Task: estimate the ML-r²SCAN+rVV10 with HSE06 band edges result for a film of HfSe₃(001) [P2₁/m] on HfO₂(010) [Pbca].
Answer: valence band offset (film relative to the substrate) 2.3 eV

Q: What does ML-r²SCAN+rVV10 with HSE06 band edges give for a film of Rb₃AuO(110) [Pm3̄m] on Ag₂ZnSnS₄(103) [I4̄2m]?
A: The valence band offset (film relative to the substrate) is 0.6 eV.

Task: estimate the ML-r²SCAN+rVV10 with HSE06 band edges result for a film of MgI₂(0001) [P3̄m1] on SiO₂(101̄1) [P3₂21], lattice match 2.
Answer: valence band offset (film relative to the substrate) 3.0 eV

Task: estimate the ML-r²SCAN+rVV10 with HSE06 band edges result for a film of MoS₂(0001) [R3m] on RbI(100) [Fm3̄m].
Answer: valence band offset (film relative to the substrate) 0.4 eV